Formula & Space group & Method & Result \\
\hline
Ta3Co7B2 & Cmce & ML-r2SCAN, from the Fermi surface & average Drude plasma frequency 1.91 eV \\
Co13Sn2 & P-1 & ML-r²SCAN & unscreened plasma frequency 4.55 eV \\
Sn4AgAu3 & R-3m & ML-r²SCAN & unscreened plasma frequency 7.36 eV \\
Ta5Cr4Fe & P4/mmm & ML-r²SCAN & unscreened plasma frequency 4.81 eV \\
Y3In2Zn & P4/mmm & ML-r²SCAN & unscreened plasma frequency 3.27 eV \\
TiNbSn & P6_3/mmc & ML-r²SCAN & unscreened plasma frequency 3.08 eV \\
MnIrAu4 & P4/mmm & ML-r²SCAN & unscreened plasma frequency 5.00 eV \\
Pd9Zn2Sb & P4/mmm & ML-r²SCAN & unscreened plasma frequency 3.91 eV \\
W3BiHf2 & P4/mmm & ML-r²SCAN & unscreened plasma frequency 4.27 eV \\
Ba3Rh5 & Cmcm & ML-r²SCAN & unscreened plasma frequency 2.41 eV \\
LaCu9Zn2 & I41/amd & ML-r²SCAN & unscreened plasma frequency 3.89 eV \\
LaHfAlRh2 & P-1 & ML-r²SCAN & unscreened plasma frequency 2.90 eV \\
U4Ga15Pd4S5 & Imm2 & ML-r²SCAN & unscreened plasma frequency 1.55 eV \\
Y6Ge3Se2Te & C2/m & ML-r²SCAN & unscreened plasma frequency 1.88 eV \\
ScMgPtIr & F-43m & ML-r²SCAN & unscreened plasma frequency 3.88 eV \\
Sc3Mn3Nb7Si5 & P6_3/mmc & ML-r²SCAN & unscreened plasma frequency 1.66 eV \\